Estimates, from a fitted model

For each compound: ML-estimated direct band gap [eV]; ML-estimated band gap [electron-volts]; ML-estimated polycrystalline shear modulus [GPa]; ML-estimated Debye temperature Θ_D [K]
CuVO2 is 1.89 1.76 55 450
Ba2Cr3Ag15O14 is 1.61 1.48 25.2 220
Sc2Se3 is 1.60 1.52 33.8 300
HfWS4 is 0.93 0.99 30.5 230
Rb2ZrPt3S6 is 1.78 1.46 16.5 180
CF3 is 8.91 8.60 5.3 210
LiTiTe2O6 is 3.77 3.58 32.3 340
Pd3.5Ag1.5O4 is 0.76 0.72 28.4 240